{"formula": "Ca2ThTe3S", "sg": "Cmmm", "xc": "ML-DFT-r2SCAN", "remark": "without LO-TO splitting", "maximum zone-center phonon frequency (no LO-TO splitting) [1/cm]": 294}